Neural-network predictions:

When Mo8TaV2 (space group C2/m) is calculated with ML-DFT (r2SCAN), the elastic tensor component C44 is 101 GPa.

When Ag8CuIn5Y4 (space group P2/m) is calculated with ML-DFT (r2SCAN), the elastic tensor component C44 is 36 GPa.

When Mn6O19Y4 (space group I23) is calculated with ML-r2SCAN+U, the elastic tensor component C44 is 63 GPa.

We ran ML-DFT (r2SCAN) on Ba3Cu6La2O13Sr (space group Cm) and found that its elastic tensor component C44 is 37 GPa.